Machine-learning estimates, not calculations

With ML-estimated r2SCAN+rVV10, we obtain for Fe2P-type Pd2Si(10-10) covered by TiSi2(001) (Cmcm) a work of interfacial separation of 3.1 J/m^2. Calculations on hexagonal InN(0001)A covered by rhombohedral RbErS2(0001) with ML-estimated r2SCAN+rVV10 yield a work of interfacial separation of 0.5 J/m^2.